Machine-learning estimates, not calculations

Crystal & Symmetry & System & Functional & Result \\
\hline
monoclinic HfO$_2$ & P2$_1$/c, monoclinic & nearest-neighbor $\mathrm{Na_{i}}$–$\mathrm{S_{O}}$ pair & ML-HSE06 & binding energy E$_b$ ($\mathrm{S_{O}}^{0}$ + $\mathrm{Na_{i}}^{1-}$ -> ($\mathrm{S_{O}}$–$\mathrm{Na_{i}}$)$^{1-}$, positive means attraction) 0.52 eV \\
4H-CSi & P6$_3$mc, hexagonal & nearest-neighbor $\mathrm{V_{C}}$–$\mathrm{P_{C}}$ pair & ML-HSE06 & binding energy E$_b$ ($\mathrm{P_{C}}^{1+}$ + $\mathrm{V_{C}}^{2-}$ -> ($\mathrm{P_{C}}$–$\mathrm{V_{C}}$)$^{1-}$, positive means attraction) 1.9 eV \\